Predictions of a model fitted to DFT (not first-principles results).

Formula; Symmetry; Functional; Shear modulus G [GPa]
C₂H₆BaN₄O₅; P2₁/c, monoclinic; ML-r2SCAN+rVV10; 12.9